Machine-learning estimates for real and hypothetical materials:

Task: estimate the ML-r²SCAN result for amorphous Co69B14Fe14Ta3 (remark: a learned potential made the glass).
Answer: formation energy relative to the pure elements 0.04 eV/atom

Task: estimate the ML-r²SCAN+rVV10 result for Zn0.78W0.14Si0.08O1.36 glass (remark: a learned potential made the glass).
Answer: formation energy relative to the pure elements -1.88 eV/atom